Estimated by a model fitted to DFT

| Compound | Method | Remark | Result |
|---|---|---|---|
| Pnnm PtGe2(010) on Fm-3m Rb2Se(111) | estimated r2SCAN+rVV10 | this method failed a lab check: work of separation | work per unit area to separate the interface into two free surfaces 0.35 J m⁻² |
| Ta$_2$GaC (0001) [P6$_3$/mmc]/ZrMo$_2$ (111) [Fd-3m] junction | estimated r2SCAN+rVV10 | - | work per unit area to separate the interface into two free surfaces 6.21 J m⁻² |
| BeS (100) [F-43m]/NaBr (100) [Fm-3m] junction | estimated r2SCAN+rVV10 | - | work per unit area to separate the interface into two free surfaces 0.46 J m⁻² |
| Sr(001) on SiC(110) (zinc blende structure) | estimated r2SCAN+rVV10 | this method failed its lab check | reversible work per unit area to separate the interface into two free surfaces 1.92 J m⁻² |
| CuAl$_2$ (110) [I4/mcm]/RbHoSe$_2$ (10-14) [R-3m] junction | estimated r2SCAN+rVV10 | this method failed a lab check: work of separation | work per unit area to separate the interface into two free surfaces 0.87 J m⁻² |
| Pm-3m NbRh3(110) on Pnma HfSi(110) | estimated r2SCAN+rVV10 | - | work per unit area to separate the interface into two free surfaces 4.94 J m⁻² |
| Al$_3$Sc (111) in contact with fluorite-type PbF$_2$ (111) | estimated r2SCAN+rVV10 | this method failed a lab check: a work of adhesion's change between two substrates | reversible work per unit area to separate the interface into two free surfaces 1 J m⁻² |
| FePd (101) [P4/mmm]/IrSi (011) [Pnma] junction | estimated r2SCAN+rVV10 | - | work per unit area to separate the interface into two free surfaces 3.15 J m⁻² |
| CoAl (110) in contact with VSi-terminated A15-type V$_3$Si (001) | estimated r2SCAN+rVV10 | this method has passed no lab check, and failed one on pairs that react | reversible work per unit area to separate the interface into two free surfaces 4.36 J m⁻² |
| P63/mmc Ti2AlN(0001) on I4/mcm Hf2Si(211) | estimated r2SCAN+rVV10 | - | work per unit area to separate the interface into two free surfaces 4.3 J m⁻² |
| Pt (111) [Fm-3m]/CuBr (110) [F-43m] junction | estimated r2SCAN+rVV10 | this method failed a lab check: work of separation | work per unit area to separate the interface into two free surfaces 1.22 J m⁻² |
| HfSi$_2$ (021) [Cmcm]/FeCo (110) [Pm-3m] junction | estimated r2SCAN+rVV10 | - | work per unit area to separate the interface into two free surfaces 3.92 J m⁻² |
| I41md NbP(001) on P63/m Nb3Se4(11-20) | estimated r2SCAN+rVV10 | - | work per unit area to separate the interface into two free surfaces 2 J m⁻² |
| W (110) [Pm-3n]/Au (111) [Fm-3m] junction | estimated r2SCAN+rVV10 | - | work per unit area to separate the interface into two free surfaces 4.06 J m⁻² |
| Y (0001) in contact with cubic perovskite-type SrVO$_3$ (110) | estimated r2SCAN+rVV10 | this method has passed no lab check, and failed one on pairs that react | reversible work per unit area to separate the interface into two free surfaces 2.71 J m⁻² |
| CuPN$_2$ (101) [I-42d]/OsAl$_2$ (001) [I4/mmm] junction | estimated r2SCAN+rVV10 | - | work per unit area to separate the interface into two free surfaces 3.31 J m⁻² |